Approximate values: calculated results with some random noise added.

This section concerns a Σ5(210) grain boundary in Cu with C in hole 3, in a 2-fold cell, whose energy of segregation per defect in approximate r²SCAN (Ansatz, on a learned potential's structure, coarse mesh) is about -0.98 eV.
For reference, the approximate r2SCAN energy barrier for three-dimensional migration for the N–vacancy pair moving on the Se sublattice in zinc-blende ZnSe (+1 charge state) is 2.73 eV.
For reference, the approximate r²SCAN+rVV10 with HSE06 band edges VBO (MoS₂ − HfS₃) for HfS3 on MoS2 (remark: this method failed a lab check: barrier for holes) is 0.58 eV.
Checked the approximate HSE06 charge-state transition level (3+/2+) referenced to the VBM for a Si dopant on an In site next to a P monovacancy in cubic InP (F4̄3m) and got about 0.1 eV.
With the approximate HSE06 functional, the binding energy ((O_{N}–V_{Si})⁰ formed from O_{N}⁺ + V_{Si}⁻, isolated defects minus complex) for an O-on-N antisite next to a Si monovacancy in sinoite (Si₂N₂O) (remark: O_N–v_Si can rearrange into a lower defect; v_Si can rearrange into a lower defect) works out to 3.46 eV.
With the approximate r2SCAN functional, the E(impurity in Ge) − E(impurity in Si) for a substitutional Pb impurity (Ge or Si site) at the Ge-on-Si(001) interface (1.69×10¹⁴ cm⁻²) works out to about -0.23 eV.
Based on approximate PBE0, the charge-state transition level (-/2-) referenced to the VBM for a Hf dopant on an Al site next to a La monovacancy in rhombohedral AlLaO₃ (R3̄c) is estimated at 1.13 eV.
For a system consisting of the 2D heterostructure ZrSe₂/WSe₂, the approximate r²SCAN+rVV10 with HSE06 band edges CBO (ZrSe₂ − WSe₂) is about -0.97 eV.
In approximate r2SCAN, the energy barrier for three-dimensional migration associated with the Al–vacancy pair moving on the Ga sublattice in zinc-blende GaSb (-3 charge state) is about 1.62 eV.
For Al for Ge in the film (site 4, with 2 Ti, 3 Ge and 1 Si as neighbours) at a contact of amorphous Ti0.33(Si,Ge)0.67 on Si0.5Ge0.5, sample 4, the electron barrier height shift expected from approximate r²SCAN (VASP, relaxed) is about -0.06 eV.
The short answer is that the approximate r²SCAN+rVV10 ideal work of separation for CoAl (110) deposited on aluminium diboride-type MgB₂ (101̄1) is about 3.22 J/m2.
Modelling interstitial W diffusion in zircon-type ZrSiO₄ (+2 charge state, unpaired electrons: 2) (remark: If the spin changes on the way, to 0 unpaired electrons, the barrier in r2SCAN could be as low as 0.99 eV; If the spin changes on the way, to 0 unpaired electrons, the barrier in HSE06 could be as low as 1.05 eV) with approximate r2SCAN, one finds that the upper bound to the energy barrier for migration in three dimensions is about 3.1 eV.
